Learned estimates of DFT results for possibly hypothetical materials (not first-principles results):

At the ML-DFT (r2SCAN) level, largely disordered BeIr on amorphous Al2O3 with 2 O/nm² between them (remark: a learned potential made the glass) shows a W_sep (unrelaxed) of 2.78 J/m2. According to ML-r²SCAN+rVV10, K7O2IBr2 in I4/mmm, no. 139 has a predicted energy band gap of 1.36 eV. According to ML-DFT (r2SCAN), Sb3Au4Ge4 in I-43m, no. 217 has a modulus of elasticity in shear of 23.4 GPa. At the ML-r²SCAN on a learned potential's paths level, ruthenium diffusion via vacancies in Ba2RuO3N in Immm, no. 71 (path: the easiest) shows a migration barrier of 2.68 eV.